About these data: all values are estimated by a machine-learned model of the named method and are neither calculated nor measured. Some random noise has been added.

We report the ML-HSE06 binding energy for the 1NN complex of a single Ag atom replacing Si with the Nb_Zr substitutional defect in ZrSiO4 (I41/amd) (remark: all defects neutral) as 4.7 eV.
We report the ML-HSE06 neutral binding energy (referenced to the two isolated neutral defects, positive if pairing is favoured) for the N interstitial paired with the Zr interstitial at nearest-neighbour distance in Ge (Fd-3m) as 2.5 eV.
Density functional theory with ML-r2SCAN puts the relaxed separation energy per unit area for Au(001)/VC(001) (rock salt structure) with 4.2e14 O atoms per square centimetre between film and substrate (remark: not checked against measurements) at 0.4 J/m2.
The work of separation (relaxed, with the impurity staying on whichever surface gives the lower energy) that ML-r2SCAN assigns to Ru(0001) on MoO2(100) (tugarinovite structure) with Al at a coverage of 0.85 ML trapped beneath the film (remark: not checked against measurements) is 1.97 J/m2.
Going by ML-HSE06, the trap binding energy (last interstitial only, all species neutral, positive if trapped) for one N atom in an interstitial position bound to a vacancy with three Bi on neighbouring lattice sites in Si should be about 1.7 eV.
System: a complex of the Re_Si substitutional defect and the La_Si substitutional defect at nearest-neighbour separation in SiGe (F-43m); functional: ML-HSE06; defect-pair binding energy (all species neutral, positive for attraction): 0.9 eV.
In this work, the defect-defect binding energy for substitutional Zr on the Ti site and Ge occupying one Sr site in adjacent positions in the tetragonal SrTiO3 lattice (remark: all defects neutral) at the ML-HSE06 level is about 0.78 eV.
